Estimates for ideal, clean interfaces

We ran ML-estimated r2SCAN+rVV10 on hexagonal MnAs (10-11) deposited on rutile RuO2 (101) and found that its work per unit area to separate the interface into two free surfaces is 1.84 J m⁻².
When orthorhombic Na2PtO2 (011) deposited on orthorhombic AlGaN2 (100) [wurtzite (11-20)] is calculated with ML-estimated r2SCAN+rVV10, the work per unit area to separate the interface into two free surfaces is 0.74 J m⁻².
When P42/mnm TaO2(101) on R-3m B13C2(01-12) is calculated with ML-estimated r2SCAN+rVV10, the work per unit area to separate the interface into two free surfaces is 3.56 J m⁻².
We ran ML-estimated r2SCAN+rVV10 on rock-salt LuN (100) deposited on trigonal BaMg2Sb2 (0001) and found that its work per unit area to separate the interface into two free surfaces is 0.97 J m⁻².
When rhombohedral Ti5Al2C3 (0001) deposited on hexagonal TaB2 (0001) is calculated with ML-estimated r2SCAN+rVV10, the work per unit area to separate the interface into two free surfaces is 7.21 J m⁻².
When Pm-3m HoMg(110) on Cmcm ZrSi2(001) is calculated with ML-estimated r2SCAN+rVV10, the work per unit area to separate the interface into two free surfaces is 2.55 J m⁻².
We ran ML-estimated r2SCAN+rVV10 on P63/mmc Hf(0001) on I4/mmm TiAl3(001) and found that its work per unit area to separate the interface into two free surfaces is 4.12 J m⁻².
When orthorhombic HfTe5 (010) deposited on tetragonal K2PdCl4 (100) is calculated with ML-estimated r2SCAN+rVV10 (remark: this method failed a lab check: work of separation), the work per unit area to separate the interface into two free surfaces is 0.16 J m⁻².
When hexagonal CaAgP (10-10) deposited on orthorhombic Ag2BaSnS4 (010) is calculated with ML-estimated r2SCAN+rVV10, the work per unit area to separate the interface into two free surfaces is 1.1 J m⁻².
When hexagonal Ru (0001) deposited on cubic PtAl (111) is calculated with ML-estimated r2SCAN+rVV10, the work per unit area to separate the interface into two free surfaces is 3.84 J m⁻².
We ran ML-estimated r2SCAN+rVV10 on CsCl-type NdCd (111) deposited on marcasite-type NiSb2 (010) and found that its work per unit area to separate the interface into two free surfaces is 2.39 J m⁻².
We ran ML-estimated r2SCAN+rVV10 on β-W (110) deposited on tetragonal InGaAs2 (112) [zincblende (110)] (remark: this method failed a lab check: work of separation) and found that its work per unit area to separate the interface into two free surfaces is 2.88 J m⁻².
We ran ML-estimated r2SCAN+rVV10 on hexagonal HfB2 (0001) deposited on hexagonal Ru (10-10) and found that its work per unit area to separate the interface into two free surfaces is 6.06 J m⁻².
We ran ML-estimated r2SCAN+rVV10 on monoclinic LaVO4 (001) deposited on trigonal BaMg2P2 (0001) and found that its work per unit area to separate the interface into two free surfaces is 0.8 J m⁻².
When tetragonal V5Si3 (100) deposited on tetragonal HfH2 (112) is calculated with ML-estimated r2SCAN+rVV10, the work per unit area to separate the interface into two free surfaces is 3.26 J m⁻².
When Pnma TiB(001) on C2/m BaBiO3(111) is calculated with ML-estimated r2SCAN+rVV10 (remark: this method failed a lab check: work of separation), the work per unit area to separate the interface into two free surfaces is 4.27 J m⁻².
When body-centered tetragonal In (101) deposited on hexagonal NbAu2 (10-11) is calculated with ML-estimated r2SCAN+rVV10, the work per unit area to separate the interface into two free surfaces is 2.2 J m⁻².
We ran ML-estimated r2SCAN+rVV10 on cubic CoAl (110) deposited on tetragonal AuI (001) (remark: this method failed a lab check: work of separation) and found that its work per unit area to separate the interface into two free surfaces is 0.67 J m⁻².
We ran ML-estimated r2SCAN+rVV10 on delafossite PtCoO2 (0001) deposited on orthorhombic AlGaN2 (100) [wurtzite (11-20)] (remark: this method failed a lab check: work of separation) and found that its work per unit area to separate the interface into two free surfaces is 4.34 J m⁻².
When cubic NbC (100) deposited on cubic CdTe (110) is calculated with ML-estimated r2SCAN+rVV10 (remark: this method failed a lab check: work of separation), the work per unit area to separate the interface into two free surfaces is 0.65 J m⁻².
We ran ML-estimated r2SCAN+rVV10 on Pm-3m VTc(100) on Fm-3m HoS(100) and found that its work per unit area to separate the interface into two free surfaces is 2.6 J m⁻².
We ran ML-estimated r2SCAN+rVV10 on rutile RuO2 (100) deposited on cubic Fe4N (110) and found that its work per unit area to separate the interface into two free surfaces is 3.64 J m⁻².
We ran ML-estimated r2SCAN+rVV10 on Im-3m W(110) on Fm-3m KCl(110) (remark: this method failed a lab check: work of separation) and found that its work per unit area to separate the interface into two free surfaces is 0.47 J m⁻².
When tetragonal ZrSiS (001) deposited on orthorhombic W2C (101) is calculated with ML-estimated r2SCAN+rVV10, the work per unit area to separate the interface into two free surfaces is 2.03 J m⁻².
We ran ML-estimated r2SCAN+rVV10 on Cmcm VB(010) on Immm Nb3B4(001) and found that its work per unit area to separate the interface into two free surfaces is 4.81 J m⁻².
When hexagonal Hf2S (0001) deposited on hexagonal Mg (10-11) is calculated with ML-estimated r2SCAN+rVV10, the work per unit area to separate the interface into two free surfaces is 2.5 J m⁻².
When cubic ZrMo2 (100) deposited on tetragonal BaHI (001) is calculated with ML-estimated r2SCAN+rVV10 (remark: this method failed a lab check: work of separation), the work per unit area to separate the interface into two free surfaces is 0.81 J m⁻².
When B20 PdGa (100) deposited on monoclinic Zn3Mo2O9 (101) is calculated with ML-estimated r2SCAN+rVV10 (remark: this method failed a lab check: work of separation), the work per unit area to separate the interface into two free surfaces is 0.64 J m⁻².
We ran ML-estimated r2SCAN+rVV10 on Pm-3m TmAu(111) on Pmc21 ScAlN2(010) [wurtzite (10-10)] (remark: this method failed a lab check: work of separation) and found that its work per unit area to separate the interface into two free surfaces is 2.2 J m⁻².
When L12 HfIr3 (111) deposited on orthorhombic PtF4 (100) is calculated with ML-estimated r2SCAN+rVV10 (remark: this method failed a lab check: work of separation), the work per unit area to separate the interface into two free surfaces is 2.64 J m⁻².
When hexagonal Tm (0001) deposited on hexagonal Ti5Si3 (10-10) is calculated with ML-estimated r2SCAN+rVV10, the work per unit area to separate the interface into two free surfaces is 3.33 J m⁻².
We ran ML-estimated r2SCAN+rVV10 on an In (101) coating on Si-terminated V3Si (111) (A15 type) (remark: this method has passed no lab check, and failed one on pairs that react) and found that its reversible work per unit area to separate the interface into two free surfaces is 2.2 J m⁻².